Surrogate-model predictions

estimated HSE predicts that the In-Te pair (In_Al–Te_N) in wurtzite AlN (P63mc) (remark: shallow levels aren't counted) has a transition level above valence band (+3/+2) of 0.35 eV. estimated HSE predicts that the Ag-O pair (Ag_Si–O_i) in diamond cubic Si (remark: shallow levels aren't counted) has a transition level above valence band (+1/0) of 0.3 eV. ML-predicted HSE gives Re on Si's site next to interstitial Cu in α-quartz SiO2 (P3221) (remark: shallow levels aren't counted) a transition level above valence band (0/-1) of 6.31 eV. ML-predicted HSE gives the F-Ni pair (F_i–Ni_i) in hexagonal La2O3 (P-3m1) (remark: shallow levels aren't counted) a transition level above valence band (-2/-3) of 5.12 eV. ML-predicted HSE gives N on O's site next to interstitial N in monoclinic HfO2 (P21/c) (remark: shallow levels aren't counted) a transition level above valence band (+4/+2) of 1.02 eV. estimated HSE gives the Cu-Ni pair (Cu_Ga–Ni_Ga) in wurtzite GaN (P63mc) (remark: shallow levels aren't counted) a transition level above valence band (-2/-3) of 2.35 eV. ML-predicted HSE gives the La-La pair (La_Ti–La_Ti) in anatase TiO2 (remark: shallow levels aren't counted) a transition level above valence band (+2/+1) of 0.8 eV. surrogate HSE predicts that the Ti-O pair (Ti_Ga–O_i) in zincblende GaAs (remark: shallow levels aren't counted) has a transition level above valence band (+1/0) of 0.75 eV. ML-HSE predicts that the B-F pair (B_Ge–F_Ge) in diamond-cubic Ge (Fd-3m) (remark: shallow levels aren't counted) has a transition level above valence band (+2/+1) of 0.29 eV. estimated HSE gives the C-Ta pair (C_O–Ta_Al) in α-Al2O3 (R-3c) (remark: shallow levels aren't counted) a transition level above valence band (+4/+2) of 2.05 eV. ML-estimated HSE predicts that the Lu-vacancy pair (Lu_Ga–V_Ga) in beta-Ga2O3 (C2/m) (remark: shallow levels aren't counted) has a transition level above valence band (-2/-3) of 2.13 eV. estimated HSE gives the Sb-Li pair (Sb_C–Li_i) in cubic diamond (C) (remark: shallow levels aren't counted) a transition level above valence band (+1/0) of 2.94 eV. estimated HSE predicts that the Li-vacancy pair (Li_Hf–V_Zr) in monoclinic ordered Hf0.5Zr0.5O2 (Pc) (compositionally ordered alloy) (remark: shallow levels aren't counted) has a transition level above valence band (-1/-2) of 1.64 eV. estimated HSE predicts that the Si-vacancy pair (Si_C–V_C) in 4H-SiC (P63mc) (remark: shallow levels aren't counted) has a transition level above valence band (+2/+1) of 1.49 eV. surrogate HSE predicts that Ca on In's site next to Hf on In's site in bixbyite In2O3 (Ia-3) (remark: shallow levels aren't counted) has a transition level above valence band (+1/0) of 0.32 eV. ML-HSE gives the Cl-Ta pair (Cl_O–Ta_Y) in bixbyite Y2O3 (remark: shallow levels aren't counted) a transition level above valence band (0/-1) of 5.08 eV.